These calculated values have been blurred a little, so none is exact.

Checked the approximate DFT-r2SCAN Eb(sol–vac) (attraction positive) for diffusion of Pt-site Ni via Pt vacancies in Pt and got 0.0 eV.
The value we adopt for the approximate DFT-r2SCAN Eb(sol–vac) (attraction positive) of diffusion of Ti-site In via Ti vacancies in Ti (No. 194, hcp) is about 0.18 eV.
For diffusion of Nb-site Pt via Nb vacancies in Nb, the Eb(sol–vac) (attraction positive) expected from approximate DFT-r2SCAN is 0.37 eV.
The approximate DFT-r2SCAN Eb(sol–vac) (attraction positive) for Ge migration by the vacancy mechanism in Al (Fm-3m, fcc, on Al's site, paired with a vacancy of Al) is about 0.19 eV.
Turning to Re migration by the vacancy mechanism in Cu (Fm-3m, fcc, on Cu's site, paired with a vacancy of Cu) (remark: The lowest form has the vacancy as far from the guest as the definition allows, so they may repel, and be kept together only by the definition), the approximate DFT-r2SCAN Eb(sol–vac) (attraction positive) amounts to 0.04 eV.
